Properties predicted by machine learning for materials that may not exist (not calculations):

* FrGeICl2 [P21/m]: ML-r²SCAN r2SCAN band gap without spin-orbit coupling 2.41 eV
* triclinic MnC3AsH4Cl2 [#2]: ML-r²SCAN r2SCAN band gap without spin-orbit coupling 2.36 eV
* trigonal Na2Ta2O3F6 [#152]: ML-r²SCAN r2SCAN band gap without spin-orbit coupling 4.56 eV
* CaCeHfPN5 [Fmmm]: ML-r²SCAN r2SCAN band gap without spin-orbit coupling 0.83 eV
* tetragonal Cs2KTl5Cl14 [#127]: ML-r²SCAN r2SCAN band gap without spin-orbit coupling 1.40 eV
* trigonal LiCaScCl6 [#163]: ML-r²SCAN r2SCAN band gap without spin-orbit coupling 4.29 eV
* Rb2BBiS4 [P2/m]: ML-r²SCAN r2SCAN band gap without spin-orbit coupling 2.12 eV
* monoclinic C15H16IVO4 [#4]: ML-r²SCAN r2SCAN band gap without spin-orbit coupling 2.36 eV
* triclinic B18H14N4 [#2]: ML-r²SCAN r2SCAN band gap without spin-orbit coupling 3.72 eV
* tetragonal C2H2O3 [#114]: ML-r²SCAN r2SCAN band gap without spin-orbit coupling 5.65 eV
* rhombohedral Rb2Ti(BO3)2 [#166]: ML-r²SCAN r2SCAN band gap without spin-orbit coupling 2.35 eV
* RbCd2CoO4 [I-42m]: ML-r²SCAN r2SCAN band gap without spin-orbit coupling 0.83 eV
* monoclinic ThS3 [#11]: ML-r²SCAN r2SCAN band gap without spin-orbit coupling 2.24 eV
* trigonal RbKPdP2 [#143]: ML-r²SCAN r2SCAN band gap without spin-orbit coupling 1.05 eV
* monoclinic Na2AlTl4InF12 [#12]: ML-r²SCAN r2SCAN band gap without spin-orbit coupling 4.45 eV
* monoclinic C17H14INO [#4]: ML-r²SCAN r2SCAN band gap without spin-orbit coupling 3.01 eV
* monoclinic GaAl2(PO4)3 [#5]: ML-r²SCAN r2SCAN band gap without spin-orbit coupling 5.92 eV
* monoclinic Sr2CaSb2 [#14]: ML-r²SCAN r2SCAN band gap without spin-orbit coupling 1.70 eV
* monoclinic OsPo2I2 [#12]: ML-r²SCAN r2SCAN band gap without spin-orbit coupling 0.67 eV
* rhombohedral Ba6Ca6P3Br3N4 [#166]: ML-r²SCAN r2SCAN band gap without spin-orbit coupling 1.29 eV
* cubic SrAsB12 [#225]: ML-r²SCAN r2SCAN band gap without spin-orbit coupling 0.89 eV
* trigonal K4Ag2SnH12RuAu2 [#143]: ML-r²SCAN r2SCAN band gap without spin-orbit coupling 1.76 eV
* rhombohedral NaSbSe2 [#166]: ML-r²SCAN r2SCAN band gap without spin-orbit coupling 0.98 eV
* CuAlSnS4 [P4122]: ML-r²SCAN r2SCAN band gap without spin-orbit coupling 1.05 eV